Estimated by a model fitted to DFT

With ML-predicted r2SCAN+rVV10, we obtain for trigonal TiSe2 (0001) with an A15 Nb3Te (111) overlayer a work of separation of 2.01 J/m².

With ML-predicted r2SCAN+rVV10, we obtain for rhombohedral B (01-12) with a cubic TaC (100) overlayer (remark: this method failed a lab check: work of separation) a work of separation of 2.35 J/m².

With ML-predicted r2SCAN+rVV10, we obtain for cubic PbS (111) with a monoclinic NdCuS2 (001) overlayer a work of separation of 0.45 J/m².

With ML-predicted r2SCAN+rVV10, we obtain for Fm-3m VN(100) on P-3m1 MgBe2N2(10-11) (remark: this method failed a lab check: work of separation) a work of separation of 1.63 J/m².

With ML-predicted r2SCAN+rVV10, we obtain for P63/mmc NiSb(10-10) on Pm-3m TiRu(100) a work of separation of 2.83 J/m².

Calculations on cubic LaPt2 (110) with a β′-NbRu (101) overlayer with ML-predicted r2SCAN+rVV10 yield a work of separation of 3.63 J/m².

With ML-predicted r2SCAN+rVV10, we obtain for hexagonal AuSn (10-11) with a hexagonal TaSi2 (0001) overlayer a work of separation of 2.21 J/m².

With ML-predicted r2SCAN+rVV10, we obtain for rock-salt InTe (111) with a hexagonal Ti2AlC (0001) overlayer a work of separation of 2.79 J/m².

With ML-predicted r2SCAN+rVV10, we obtain for cubic CsPbCl3 (110) with a cubic CaO (100) overlayer a work of separation of 0.26 J/m².

Calculations on β′-TaRu (101) with a tetragonal CrO2 (101) overlayer with ML-predicted r2SCAN+rVV10 yield a work of separation of 4.03 J/m².

With ML-predicted r2SCAN+rVV10, we obtain for monoclinic Ag2SiS3 (10-1) with a fluorite CaF2 (111) overlayer a work of separation of 0.24 J/m².

With ML-predicted r2SCAN+rVV10, we obtain for Pm-3m NdZn(110) on P63/mmc Zr(0001) a work of separation of 2.71 J/m².

With ML-predicted r2SCAN+rVV10, we obtain for tetragonal Nb5Se4 (110) with a cubic FeRh (100) overlayer a work of separation of 2.21 J/m².

Calculations on Pm-3m MgAg(111) on R-3m PtTe(0001) with ML-predicted r2SCAN+rVV10 yield a work of separation of 1.16 J/m².

Calculations on trigonal TiS2 (0001) with a CsCl-type LiTl (100) overlayer with ML-predicted r2SCAN+rVV10 (remark: this method failed a lab check: work of separation) yield a work of separation of 1.78 J/m².

Calculations on Fm-3m InTe(111) on P4/nmm WO3(001) with ML-predicted r2SCAN+rVV10 (remark: this method failed a lab check: work of separation) yield a work of separation of 0.67 J/m².

With ML-predicted r2SCAN+rVV10, we obtain for P4/mmm TiAlN2(001) [rock salt (100)] on P6/mmm YCu5(10-10) a work of separation of 2.19 J/m².

With ML-predicted r2SCAN+rVV10, we obtain for SiO2 (100) [P4_12_12] with an orthorhombic VB (010) overlayer (remark: this method failed a lab check: work of separation) a work of separation of 3.11 J/m².

Calculations on orthorhombic Sr2SnS4 (010) with a cubic DyH2 (110) overlayer with ML-predicted r2SCAN+rVV10 (remark: this method failed a lab check: work of separation) yield a work of separation of 0.9 J/m².

Calculations on trigonal GaAsO4 (01-12) with a cubic FeNi3 (110) overlayer with ML-predicted r2SCAN+rVV10 (remark: this method failed a lab check: work of separation) yield a work of separation of 1.85 J/m².

With ML-predicted r2SCAN+rVV10, we obtain for rhombohedral BaGeF6 (10-10) with a cubic Nb3Pt (100) overlayer (remark: this method failed a lab check: work of separation) a work of separation of 1.17 J/m².

Calculations on rhombohedral RbTbSe2 (0001) with a fcc Pt (111) overlayer with ML-predicted r2SCAN+rVV10 (remark: this method failed a lab check: work of separation) yield a work of separation of 0.6 J/m².

Calculations on orthorhombic KCuO2 (010) with a rhombohedral Ni3Se2 (10-11) overlayer with ML-predicted r2SCAN+rVV10 (remark: this method failed a lab check: work of separation) yield a work of separation of 0.24 J/m².

Calculations on R-3c PrAlO3(11-20) on P21/m ZrS3(001) with ML-predicted r2SCAN+rVV10 yield a work of separation of 0.53 J/m².

With ML-predicted r2SCAN+rVV10, we obtain for orthorhombic Si2N2O (100) with a tetragonal CdAs2 (110) overlayer a work of separation of 1.6 J/m².

Calculations on P-31c Ti6O(10-10) on Pbcn W2C(010) with ML-predicted r2SCAN+rVV10 yield a work of separation of 6.85 J/m².

With ML-predicted r2SCAN+rVV10, we obtain for Pm-3m ZrRh3(100) on P-3m1 SnSe2(0001) (remark: this method failed a lab check: work of separation) a work of separation of 2.98 J/m².

Calculations on SiO2 (110) [I-42d] with a tetragonal CuAl2 (110) overlayer with ML-predicted r2SCAN+rVV10 (remark: this method failed a lab check: work of separation) yield a work of separation of 1.76 J/m².

With ML-predicted r2SCAN+rVV10, we obtain for bcc Nb (110) with a C40 NbGe2 (10-10) overlayer a work of separation of 3.61 J/m².

With ML-predicted r2SCAN+rVV10, we obtain for orthorhombic Ni3B (001) with a tetragonal Mo2B (211) overlayer a work of separation of 5.21 J/m².

Calculations on cubic YPt3 (100) with a bcc Ta (110) overlayer with ML-predicted r2SCAN+rVV10 yield a work of separation of 5.51 J/m².

With ML-predicted r2SCAN+rVV10, we obtain for C40 TaGe2 (10-11) with a D022 NbGa3 (112) overlayer a work of separation of 2.43 J/m².